Properties predicted by machine learning for known or invented materials (not simulated directly).

Cs4Li5Ag3Cl12 [I-42d]; ML-r2SCAN shifted to the HSE06 gap; RI at 589 nm (polarization ⊥ c): 1.72
RhW2Sr3O9 [P-3m1, No. 164]; ML-r2SCAN+U shifted to the HSE06 gap; RI at 589 nm (polarization ⊥ c): 2.09
Na4US5 [I4/m]; ML-r2SCAN+rVV10 shifted to the HSE06 gap; RI at 589 nm (polarization ⊥ c): 2.92
OsCs2F6 [P-3m1, No. 164]; ML-r2SCAN shifted to the HSE06 gap; RI at 589 nm (polarization ⊥ c): 1.59
Pd2TiMgSb2 [I-42d, No. 122]; ML-r2SCAN shifted to the HSE06 gap; RI at 589 nm (polarization ⊥ c): 4.28
ZrSn3Se8 [R-3m, No. 166]; ML-r2SCAN+rVV10 shifted to the HSE06 gap; RI at 589 nm (polarization ⊥ c): 3.67
CsBC2O6 [I-42d, No. 122]; ML-r2SCAN shifted to the HSE06 gap; RI at 589 nm (polarization ⊥ c): 1.57
Li12Na2KCsSi4O16 [I4/m, No. 87]; ML-r2SCAN shifted to the HSE06 gap; RI at 589 nm (polarization ⊥ c): 1.62
AlSeF [P63mc, No. 186]; ML-r2SCAN+rVV10 shifted to the HSE06 gap; RI at 589 nm (polarization ⊥ c): 2.16
K4ScBr4Cl [I4/m]; ML-r2SCAN+rVV10 shifted to the HSE06 gap; RI at 589 nm (polarization ⊥ c): 1.74
KSrBrCl2 [P4/mmm]; ML-r2SCAN+rVV10 shifted to the HSE06 gap; RI at 589 nm (polarization ⊥ c): 1.61
CaZrLa2O6 [R-3, No. 148]; ML-r2SCAN shifted to the HSE06 gap; RI at 589 nm (polarization ⊥ c): 2.06
LiAgHfCl6 [P-31c]; ML-r2SCAN+rVV10 shifted to the HSE06 gap; RI at 589 nm (polarization ⊥ c): 1.94
BiTlNa2Br6 [R-3, No. 148]; ML-r2SCAN+rVV10 shifted to the HSE06 gap; RI at 589 nm (polarization ⊥ c): 2.11
RbKNa2Li12Ti4O16 [I4/m]; ML-r2SCAN shifted to the HSE06 gap; RI at 589 nm (polarization ⊥ c): 1.81
Sr4Ga2Te2Se5 [P4/mbm]; ML-r2SCAN+rVV10 shifted to the HSE06 gap; RI at 589 nm (polarization ⊥ c): 2.71
HBeN [P4/nmm]; ML-r2SCAN shifted to the HSE06 gap; RI at 589 nm (polarization ⊥ c): 1.81
La2H2IF3 [P3m1, No. 156]; ML-r2SCAN+rVV10 shifted to the HSE06 gap; RI at 589 nm (polarization ⊥ c): 2.01
Nb2Pt2InBi [I-42d]; ML-r2SCAN shifted to the HSE06 gap; RI at 589 nm (polarization ⊥ c): 6.36
AlAgCaF6 [P-31c, No. 163]; ML-r2SCAN shifted to the HSE06 gap; RI at 589 nm (polarization ⊥ c): 1.46
SrS2O6 [R-3m, No. 166]; ML-r2SCAN shifted to the HSE06 gap; RI at 589 nm (polarization ⊥ c): 1.61
KTlHgCl6 [P312]; ML-r2SCAN shifted to the HSE06 gap; RI at 589 nm (polarization ⊥ c): 1.87
ReAgO2F4 [P-421m, No. 113]; ML-r2SCAN+rVV10 shifted to the HSE06 gap; RI at 589 nm (polarization ⊥ c): 1.89
ZrPuPbO6 [P-31c, No. 163]; ML-r2SCAN shifted to the HSE06 gap; RI at 589 nm (polarization ⊥ c): 2.37